Rough figures, taken from calculations and perturbed at random

[approximate DFT-HSE06] monoclinic zirconium oxide, yttrium substitutional on zirconium paired with a niobium substitutional on zirconium: pair binding energy for (Nb_Zr-Y_Zr)′′ formed from Nb_Zr′ + Y_Zr′ (positive means attraction) = -0.37 eV
[approximate DFT-HSE06] GaN (gallium(III) nitride), scandium substitutional on gallium paired with a fluorine substitutional on nitrogen: pair binding energy for neutral pair from neutral constituents (positive means attraction) = 0.6 eV
[approximate DFT-HSE06] 4H-carborundum, fluorine interstitial paired with a silicon-on-carbon antisite defect: pair binding energy for (Si_C-F_i)^{•} formed from Si_C^{×} + F_i^{•} (positive means attraction) = 1.19 eV
[approximate DFT-HSE06] baddeleyite-type hafnium dioxide, yttrium substitutional on hafnium paired with a sulfur substitutional on oxygen (remark: a level of S_O–Y_Hf may be missing): pair binding energy for (S_O-Y_Hf)^{•} formed from S_O^{••} + Y_Hf′ (positive means attraction) = 0.96 eV
[approximate DFT-HSE06] β-gallia, calcium substitutional on gallium paired with a beryllium substitutional on gallium: pair binding energy for neutral pair from neutral constituents (positive means attraction) = 1.52 eV
[approximate DFT-HSE06] C-type yttrium(III) oxide, hydrogen interstitial paired with the hydrogen interstitial: pair binding energy for (H_i-H_i)′′ formed from H_i′ + H_i′ (positive means attraction) = -0.2 eV
[approximate DFT-HSE06] diamond cubic Si (Fd-3m), C on Si's site next to interstitial H: pair binding energy for (C_Si-H_i)′ formed from C_Si^{×} + H_i′ (positive means attraction) = 0.93 eV